Estimated by a model fitted to DFT

compound & symmetry & case & functional & remark & result \\
\hline
β-Ga2O3 & No. 12 & F at the O position adjacent to a Cl interstitial defect & ML-predicted HSE06 & shallow levels aren't counted & transition level above valence band (+2/+1) 2.27 eV \\
alpha-Al2O3 & No. 167 & Fe at the Al position adjacent to Si at the Al position & ML-estimated HSE06 & shallow levels aren't counted & transition level above valence band (+1/0) 3.72 eV \\
monoclinic HfO2 & P21/c & Al on Hf's site next to Cu on Hf's site & ML-HSE06 & shallow levels aren't counted & transition level above valence band (-3/-4) 3.42 eV \\
wurtzite GaN & - & F interstitial defect adjacent to a Li interstitial defect & ML-HSE06 & shallow levels aren't counted & transition level above valence band (+2/0) 0.28 eV \\
monoclinic ZrO2 & No. 14 & Nb at the Zr position adjacent to Nb at the Zr position & ML-predicted HSE06 & shallow levels aren't counted & transition level above valence band (+2/+1) 3.6 eV \\
wurtzite AlN & No. 186 & Ca at the Al position adjacent to an O interstitial defect & ML-estimated HSE06 & shallow levels aren't counted & transition level above valence band (+1/0) 0.65 eV \\
diamond cubic Si & Fd-3m & K on Si's site next to Te on Si's site & ML-predicted HSE06 & shallow levels aren't counted & transition level above valence band (+1/0) 0.46 eV \\
zircon-type HfSiO4 & - & Ga at the Hf position adjacent to an O vacancy & ML-predicted HSE06 & shallow levels aren't counted & transition level above valence band (-1/-3) 6.32 eV \\
h-BN & - & P at the B position adjacent to Sc at the B position & ML-HSE06 & shallow levels aren't counted & transition level above valence band (+1/0) 3.06 eV \\
bixbyite In2O3 & No. 206 & Cd at the In position adjacent to an O self-interstitial & estimated HSE06 & shallow levels aren't counted & transition level above valence band (+2/+1) 0.18 eV \\
monoclinic ZrHfO4 & No. 7 & As at the O position adjacent to Zn at the Zr position, atomically ordered alloy & ML-predicted HSE06 & shallow levels aren't counted & transition level above valence band (-1/-3) 3.09 eV \\